# Properties predicted by machine learning for real and hypothetical materials (not calculations)

## TaMn4Pt (F-43m)
ML-r2SCAN results
plasma frequency: 2.00 eV